compound; method; remark; electron barrier [eV]
Al(100)–single-layer GaS interface; ML-r2SCAN+rVV10 with HSE06 band edges; this method failed a lab check; 0.84
graphite–single-layer GaTe interface; ML-r2SCAN+rVV10 with HSE06 band edges; this method failed a lab check; 1.05
Ag(110)–single-layer PtSe2 interface; ML-r2SCAN+rVV10 with HSE06 band edges; this method failed a lab check; 0.70
Al(110)–single-layer SnSe interface; ML-r2SCAN+rVV10 with HSE06 band edges; this method failed a lab check; 0.58
Re(10-10)–single-layer MoS2 interface; ML-r2SCAN+rVV10 with HSE06 band edges; this method failed a lab check; 0.74
VN(100)–single-layer ZrS2 interface; ML-r2SCAN+rVV10 with HSE06 band edges; this method failed a lab check; 0.31
CoSi2(111)–single-layer BiOI interface; ML-r2SCAN+rVV10 with HSE06 band edges; this method failed a lab check; 0.06
Ni(100)–single-layer InSe interface; ML-r2SCAN+rVV10 with HSE06 band edges; this method failed a lab check; 0.58
Ta(110)–single-layer HfSe2 interface; ML-r2SCAN+rVV10 with HSE06 band edges; this method failed a lab check; 0.30
NiSi2(111)–single-layer HfSe2 interface; ML-r2SCAN+rVV10 with HSE06 band edges; this method failed a lab check; 0.28
Ni(100)–single-layer Bi2Te3 interface; ML-r2SCAN+rVV10 with HSE06 band edges; this method failed a lab check; -0.61
NiTe2–single-layer SnSe2 interface; ML-r2SCAN+rVV10 with HSE06 band edges; this method failed a lab check; 0.16
Ta(111)–single-layer SnS2 interface; ML-r2SCAN+rVV10 with HSE06 band edges; this method failed a lab check; 0.77
monolayer PtSe2 on CuZn(110); ML-r2SCAN+rVV10 with HSE06 band edges; this method failed a lab check; 0.89
Ir(100)–single-layer antimonene interface; ML-r2SCAN+rVV10 with HSE06 band edges; this method failed a lab check; 1.00
monolayer WSe2 on IrO2(110); ML-r2SCAN+rVV10 with HSE06 band edges; this method failed a lab check; 1.75
ZrSiSe–single-layer ZrS3 interface; ML-r2SCAN+rVV10 with HSE06 band edges; this method failed a lab check; 0.29
Co(0001)–single-layer MoS2 interface; ML-r2SCAN+rVV10 with HSE06 band edges; this method failed a lab check; 0.68
ZrTe2–single-layer BiOBr interface; ML-r2SCAN+rVV10 with HSE06 band edges; this method failed a lab check; 0.13
MoSi2(110)–single-layer MoTe2 interface; ML-r2SCAN+rVV10 with HSE06 band edges; this method failed a lab check; 0.51
monolayer MoSi2N4 on Al(111); ML-r2SCAN+rVV10 with HSE06 band edges; this method failed a lab check; 0.24
In(001)–single-layer GeS interface; ML-r2SCAN+rVV10 with HSE06 band edges; this method failed a lab check; 0.85
Pd(111)–single-layer Bi2Te3 interface; ML-r2SCAN+rVV10 with HSE06 band edges; this method failed a lab check; -0.41
Au(110)–single-layer PdSe2 interface; ML-r2SCAN+rVV10 with HSE06 band edges; this method failed a lab check; 0.80
Au(100)–single-layer Bi2Se3 interface; ML-r2SCAN+rVV10 with HSE06 band edges; this method failed a lab check; -0.71
TaN(100)–single-layer SnSe2 interface; ML-r2SCAN+rVV10 with HSE06 band edges; this method failed a lab check; 0.06
Sb(0001)–single-layer ZrSe2 interface; ML-r2SCAN+rVV10 with HSE06 band edges; this method failed a lab check; 0.21
Pt3Sn(111)–single-layer SnSe interface; ML-r2SCAN+rVV10 with HSE06 band edges; this method failed a lab check; 0.91
Os(10-10)–single-layer SnS2 interface; ML-r2SCAN+rVV10 with HSE06 band edges; this method failed a lab check; 0.84
CuZn(110)–single-layer GeSe interface; ML-r2SCAN+rVV10 with HSE06 band edges; this method failed a lab check; 0.97
Sb(01-12)–single-layer WSSe (S side down) interface; ML-r2SCAN+rVV10 with HSE06 band edges; this method failed a lab check; 0.38
monolayer MoSi2N4 on Ta(100); ML-r2SCAN+rVV10 with HSE06 band edges; this method failed a lab check; -0.03